Estimated by a model fitted to DFT

NiSi(011) (Pnma)/SrIn$_2$O$_4$(001) (Pnma)
functional: ML-estimated r2SCAN+rVV10
remark: this method failed a lab check: work of separation
work of separation: 2.1 J/m²

Cu$_2$HgSiTe$_4$(103) (I-42m)/La$_2$TiO$_5$(100) (Pnma)
functional: ML-estimated r2SCAN+rVV10
work of separation: 0.87 J/m²

Pd$_4$Se(100) (P-42$_1$c)/Rb$_2$Se(110) (Fm-3m)
functional: ML-estimated r2SCAN+rVV10
remark: this method failed a lab check: work of separation
work of separation: 1.16 J/m²

Fe(110) on Nb-ended NbB2(0001) (aluminium diboride structure)
functional: ML-estimated r2SCAN+rVV10
remark: this method has passed no lab check, and failed one on pairs that react
work of separation: 5.16 J/m²

Lu$_2$Si$_2$O$_7$(010) (C2/m)/PrNbO$_4$(22-1) (C2/c)
functional: ML-estimated r2SCAN+rVV10
work of separation: 1.44 J/m²

Sr$_3$SiO$_5$(101) (P4/ncc)/Y$_2$GeO$_5$(10-1) (C2/c)
functional: ML-estimated r2SCAN+rVV10
work of separation: 1.64 J/m²

PrMg(110) (Pm-3m)/V$_5$Si$_3$(110) (I4/mcm)
functional: ML-estimated r2SCAN+rVV10
work of separation: 2.75 J/m²

LaCu$_2$(10-10) (P6/mmm)/WSe$_2$(0001) (P6$_3$/mmc)
functional: ML-estimated r2SCAN+rVV10
remark: this method failed a lab check: work of separation
work of separation: 1.02 J/m²

I4/mmm TiAl3(001) on Fm-3m PtSn2(110)
functional: ML-estimated r2SCAN+rVV10
work of separation: 2.3 J/m²

Im-3m W(100) on R-3m Ca2Pt3O8(0001)
functional: ML-estimated r2SCAN+rVV10
remark: this method failed a lab check: work of separation
work of separation: 3.89 J/m²

ThRh$_3$(110) (Pm-3m)/LaP(100) (Fm-3m)
functional: ML-estimated r2SCAN+rVV10
remark: this method failed a lab check: work of separation
work of separation: 3.08 J/m²

film of CuZn(110) on Ni$_2$Si(101)
functional: ML-estimated r2SCAN+rVV10
remark: this method has passed no lab check, and failed one on pairs that react
work of separation: 3.1 J/m²